Learned estimates of DFT results for possibly hypothetical materials (not first-principles results)

formula & space group & case & theory & remark & result \\
\hline
Mn3In2Mo3O18 & R32, rhombohedral & neutral oxygen vacancy defect, O-rich & ML-r²SCAN & - & E_f 2.8 eV \\
LaAgPt3 & Cmcm, orthorhombic & - & ML-r²SCAN & - & shear modulus of elasticity 42 GPa \\
junction between Si1−xGex (x = 0.96875) and In0.25Al0.125Ga0.625As0.875Sb0.125 (substrate: In0.125Al0.875As(001)) & - & - & ML-HSE06 with spin–orbit coupling & this method failed a lab check & conduction-band edge of the second layer above that of the first layer -0.1 eV \\
ScCu & Pm-3m & (110) surface & ML-BEEF-vdW, on RPBE's structures & - & energy of adsorption Ead of sulfur at the BEEF-vdW level -3.1 eV \\
LaRhPdSn & P-3m1, trigonal & - & ML-r²SCAN & - & electron-phonon resistivity at 300 K 28 uOhm cm \\
AlB2-type ThNi2(10-10) with a C40 NbGe2(10-10) overlayer, fit 3 & - & - & ML-r2SCAN+rVV10 & this method failed a lab check & work of separation W_sep 4.0 J/m² \\
Ac3InS6 & Cmc21 & - & ML-r²SCAN & - & effective mass of electrons 0.7 m0 \\
PdRu4Al & F-43m, cubic & - & ML-r²SCAN & - & electron-phonon resistivity at 300 K 36 uOhm cm \\
amorphous As23Ge19Te49S9 & - & - & ML-r2SCAN+D3 & a learned potential made the glass & estimated energy gap excluding band tails 1.1 eV \\
Ti3CPd & Cmcm, orthorhombic & - & ML-GGA-PBEsol & - & estimated bandgap energy 0.0 eV \\
junction between β-(InxGa1−x)2O3 (x = 0.125) and β-AlInxGa1−xO3 (x = 0.25) (substrate: β-AlIn0.5Ga0.5O3(010)) & - & - & an ML model of a dielectric-dependent hybrid with spin–orbit coupling & this method failed a lab check & conduction-band edge of the second layer above that of the first layer 0.8 eV \\
Ca2Zn2O2SeTe & P3m1, trigonal & lithium substitutional on calcium & ML-r2SCAN with HSE06 band edges & further charges may be stable & (0/-) level relative to the valence band maximum 0.1 eV \\
Nb2Cd3H3Br3O8 & P1, triclinic & - & ML-HSE & - & ε∞ 3.8 \\
junction between In0.6875Al0.0625Ga0.25As and InxAl1−xAs (x = 0.25) (substrate: In0.25Ga0.75As(001)) & - & - & ML-HSE06 with spin–orbit coupling & this method failed a lab check & valence-band edge of the first layer above that of the second layer 0.5 eV \\
a-Al-Ca-O-N (cation ratio Al:Ca = 57:43, N/(N+O) = 0.43) & - & - & ML-r²SCAN & a learned potential made the glass & static dielectric constant 12 \\
Ca & Im-3m, cubic & Mo at infinite dilution & ML-r²SCAN & - & enthalpy of solution from the pure element 1.8 eV \\